Machine-learning estimates, not calculations

We ran ML-estimated r2SCAN+rVV10 on lanthanum oxysulfide (01-11) deposited on Sr2ZnN2(001) and found that its W_sep is 0.86 J/m^2.
When zirconium(0001) deposited on zinc selenide (110) is calculated with ML-estimated r2SCAN+rVV10 (remark: this method failed a lab check: work of separation), the W_sep is 2.33 J/m^2.
We ran ML-estimated r2SCAN+rVV10 on P-3c1 Mg4Nb2O9(0001) on R-3 ZnGeO3(0001) and found that its W_sep is 2.33 J/m^2.
We ran ML-estimated r2SCAN+rVV10 on CuAu(101) on Ti-ended Ti3AlC2(0001) (312 MAX structure) (remark: this method has passed no lab check, and failed one on pairs that react) and found that its W_sep is 3.97 J/m^2.
When Fm-3m HoS(100) on Pbcn FeAl3Si2(001) is calculated with ML-estimated r2SCAN+rVV10, the W_sep is 1.63 J/m^2.
We ran ML-estimated r2SCAN+rVV10 on I41md NbAs(001) on P21/m Pt6Si5(001) and found that its W_sep is 4.13 J/m^2.
When P4/mmm TiAl(001) on P6/mmm YbSi2(11-20) is calculated with ML-estimated r2SCAN+rVV10, the W_sep is 3.16 J/m^2.
We ran ML-estimated r2SCAN+rVV10 on monoclinic molybdenum dioxide (10-1) deposited on NbPd3(101) and found that its W_sep is 3.06 J/m^2.